Mg2In8Bi (space group No. 83) by ML-r2SCAN => mean imaginary part of the interband dielectric function from 800 to 2500 nm 90.4
Sn4C (space group No. 164) by ML-r2SCAN => mean imaginary part of the interband dielectric function from 800 to 2500 nm 21.1
CaRuPdGe2 (space group No. 164) by ML-r2SCAN => mean imaginary part of the interband dielectric function from 800 to 2500 nm 22.3
Ca2Ir2Ge2C (space group No. 12) by ML-r2SCAN => mean imaginary part of the interband dielectric function from 800 to 2500 nm 19.9